Crystal, Space group, Case, Functional, Remark, Result
In9 N9 Na19, "C2/m, #12", "neutral N vacancy defect (Vac_N), N-rich", ML-r2SCAN meta-GGA, -, formation energy 0.58 eV
(010)-oriented Mo2 O8 Pd1 surface, "C2/m, #12", from the bulk band edges, ML-r2SCAN+rVV10, -, ionization potential 8.49 eV
SiO2–MnPb interface, -, -, ML-r2SCAN meta-GGA, a learned potential made the glass; this method failed a lab check, effective work function 4.10 eV
monolayer MoSSe (Se side down) contacted by HfSiS, -, -, ML-r2SCAN+rVV10, -, unrelaxed work of separation 0.30 J/m²
(110)-oriented Ag4 Ca1 Mg8 surface, "I4/mmm, #139", -, ML-r2SCAN meta-GGA, -, surface energy 0.89 J/m²
monolayer SnS2 contacted by Ru (0001), -, -, ML-r2SCAN+rVV10, -, unrelaxed work of separation 6.29 J/m²
amorphous TiO2-SiO2 (molar ratio 92:8), -, -, ML-r2SCAN meta-GGA, a learned potential made the glass, static dielectric constant 27.5
Ag2BeGeTe4, I-42m, -, ML-r2SCAN meta-GGA, -, bulk modulus 47.6 GPa
Ge1 P1 Te2 Y4, "P2/m, #10", -, ML-HSE06 hybrid DFT, -, estimated band gap 0.00 eV
As2 O9 Zn4, "P2_1/c, #14", Si substituting for As (Si_As), ML-DD-RSH-CAM, further charges may be stable, transition level above valence band (+1/0) 1.21 eV
Mn2 W1 Zn1, "Fm-3m, #225", -, ML-r2SCAN meta-GGA, -, estimated band gap 0.00 eV
Co2 La1 Si2, "I4/mmm, #139", -, ML-r2SCAN meta-GGA, -, formation energy -0.65 eV per atom
Mn1 Se2 Zn1, "P-4m2, #115", "Mn diffusing interstitially, ion charge: 2, path: the easiest", ML-HSE06 on a learned potential's paths, -, migration barrier 0.83 eV
Br6 Cs3 Tl1, "P2_1/c, #14", -, ML-HSE06 hybrid DFT, -, estimated band gap 2.83 eV
Ag1 Na3 S2 Se6 Y4, "P2_1, #4", -, "ML-HSE06 with spin-orbit coupling where it matters, averaged at 300 K, over all directions", -, mean hole mass in HSE06 0.78 mₑ
amorphous Co74Si10B12P4, -, -, ML-r2SCAN meta-GGA, a learned potential made the glass, density 7.95 g/cm³
La4Ga2O9 cuspidine, -, -, ML-r2SCAN and HSE06, -, static dielectric constant 16.6
amorphous Al5Ge11P69Te15 (at.%), -, -, ML-r2SCAN+rVV10, a learned potential made the glass, density 3.54 g/cm³
Ge1 Li2 N14 O12 Si16, "C2/c, #15", -, ML-HSE06 hybrid DFT, -, estimated band gap 3.73 eV
Ni1 O14 Pd6 Zn1, "R-3, #148", temperature: 300, ML-r2SCAN meta-GGA, -, mean lattice thermal conductivity with one isotope of each element at 300 K by the Boltzmann equation in r2SCAN 35 W/(m K)
In1 Na1 Se4 Sn1, "I222, #23", -, ML-r2SCAN+rVV10, -, shear modulus 10.1 GPa
IrGe on AlP(110), -, -, ML-r2SCAN meta-GGA, -, interface energy 0.88 J/m²
ZnN, Fm-3m, -, ML-r2SCAN meta-GGA, -, estimated band gap 0.00 eV
Bi2 Br1 Gd1 O4, "P4/mmm, #123", Br vacancy defect (Vac_Br), ML-DD-RSH-CAM, further charges may be stable, transition level above valence band (+1/0) 2.87 eV